Machine-learning estimates, not calculations

Task: estimate the ML-r2SCAN+rVV10 result for cubic ZnSe(110) with a tetragonal InGaAs2(112) [zincblende (110)] overlayer.
Answer: interfacial work of separation 1.24 J/m2

Task: estimate the ML-r2SCAN+rVV10 result for orthorhombic Cu3Ge(100) with a C15 LuIr2(111) overlayer.
Answer: interfacial work of separation 3.62 J/m2

Task: estimate the ML-r2SCAN+rVV10 result for Pnma Sb2S3(100) on Fm-3m RbCl(110).
Answer: interfacial work of separation 0.24 J/m2

Q: What does ML-r2SCAN+rVV10 give for B2 ErMg(100) with a cubic TaIr3(100) overlayer?
A: The interfacial work of separation is 4.73 J/m2.

Q: What does ML-r2SCAN+rVV10 give for orthorhombic TiSi(110) with an orthorhombic HfSi2(010) overlayer?
A: The interfacial work of separation is 3.09 J/m2.

Q: What does ML-r2SCAN+rVV10 give for P63/mcm Ti5Si3(0001) on Pm-3m VTc(111)?
A: The interfacial work of separation is 5.6 J/m2.

Q: What does ML-r2SCAN+rVV10 give for hexagonal SrAgP(0001) with an orthorhombic Pd3Te2(110) overlayer (remark: this method failed a lab check: work of separation)?
A: The interfacial work of separation is 1.78 J/m2.

Task: estimate the ML-r2SCAN+rVV10 result for Fd-3m Si(100) on P-43m Cu3TaSe4(110).
Answer: interfacial work of separation 1 J/m2

Q: What does ML-r2SCAN+rVV10 give for CrB-type TaB(010) with a L10 NbIr(101) overlayer?
A: The interfacial work of separation is 5.21 J/m2.

Task: estimate the ML-r2SCAN+rVV10 result for hexagonal TiSe(10-10) with a tetragonal TaMoN(001) overlayer.
Answer: interfacial work of separation 0.96 J/m2

Q: What does ML-r2SCAN+rVV10 give for pyrochlore La2Zr2O7(110) with an orthorhombic Y3TaO7(100) overlayer?
A: The interfacial work of separation is 2.49 J/m2.

Task: estimate the ML-r2SCAN+rVV10 result for orthorhombic PtO2(100) with a fcc Cu(100) overlayer (remark: this method failed a lab check: work of separation).
Answer: interfacial work of separation 3.03 J/m2

Q: What does ML-r2SCAN+rVV10 give for P63/mmc Re(0001) on P6422 TaSi2(0001)?
A: The interfacial work of separation is 5.68 J/m2.

Q: What does ML-r2SCAN+rVV10 give for cubic TmAu(100) with a CsCl-type TbZn(111) overlayer?
A: The interfacial work of separation is 2.67 J/m2.

Q: What does ML-r2SCAN+rVV10 give for hexagonal CdSe(10-10) with an orthorhombic Ba2ZnAs2(010) overlayer?
A: The interfacial work of separation is 0.83 J/m2.

Task: estimate the ML-r2SCAN+rVV10 result for P-3m1 HfTe2(0001) on Pm-3m LaSn3(111).
Answer: interfacial work of separation 0.54 J/m2

Task: estimate the ML-r2SCAN+rVV10 result for orthorhombic LaCrO3(001) with a cubic Laves phase PrPt2(110) overlayer (remark: this method failed a lab check: work of separation).
Answer: interfacial work of separation 2.46 J/m2

Q: What does ML-r2SCAN+rVV10 give for P42/mnm CoF2(100) on Fd-3m Ge(110)?
A: The interfacial work of separation is 1.07 J/m2.

Q: What does ML-r2SCAN+rVV10 give for L12 VIr3(100) with a ZrSi2-type HfGe2(021) overlayer?
A: The interfacial work of separation is 4.25 J/m2.

Task: estimate the ML-r2SCAN+rVV10 result for cubic YSe(100) with a cubic Ir3Ge7(100) overlayer.
Answer: interfacial work of separation 1.86 J/m2

Q: What does ML-r2SCAN+rVV10 give for hexagonal Na3P(0001) with a cubic TiN(100) overlayer (remark: this method failed a lab check: work of separation)?
A: The interfacial work of separation is 0.47 J/m2.

Task: estimate the ML-r2SCAN+rVV10 result for chalcopyrite-type CuPN2(101) with a cubic YSb(100) overlayer (remark: this method failed a lab check: work of separation).
Answer: interfacial work of separation 2.27 J/m2

Q: What does ML-r2SCAN+rVV10 give for chalcopyrite MgGeP2(001) with a perovskite CaSnO3(010) overlayer?
A: The interfacial work of separation is 2.27 J/m2.

Q: What does ML-r2SCAN+rVV10 give for Pm-3n Nb3Sn(100) on P6/mmm NdGa2(0001)?
A: The interfacial work of separation is 3.06 J/m2.